Estimates from a network trained on simulations for possibly hypothetical materials:

When the Cd0.875Mg0.125S/Zn0.75Cd0.25Te interface on GaSb(001) is calculated with ML-HSE06 + SOC (remark: this method failed a lab check), the valence band step from the second layer to the first layer is -1.29 eV.
When cubic CoSi(100) on orthorhombic SrSiO3(001) is calculated with ML-r2SCAN+rVV10 (remark: this method failed a lab check), the W_sep is 0.98 J/m2.